Machine-learning estimates, not calculations

Formula & Functional & Remark & Work of separation [J/m²] \\
\hline
orthorhombic barium chloride (100)/zinc-blende zinc telluride (110) stack & ML-estimated r2SCAN+rVV10 & - & 0.36 \\
cubic Cu$_3$Au(100)/tetragonal copper gallium sulfide (101) stack & ML-estimated r2SCAN+rVV10 & this method failed a lab check: work of separation & 1.66 \\